Within ML-r2SCAN+rVV10, double-layer TaOF3 (remark: this method failed a lab check) is found to have an ideal work of separation of 0.387 J/m2.
TiPb6I12 (space group R-3) was studied in ML-r2SCAN+rVV10, where its valence-band hole effective mass equals 6.0 m0.
Within ML-r2SCAN+U, the BaSeCl(011) surface (space group Immm) is found to have an ionization potential of 5.29 eV.
Within ML-r2SCAN with HSE06 band edges, Ni3Ge on top of InP(001) (remark: this method failed a lab check) is found to have an electron barrier height of 0.40 eV.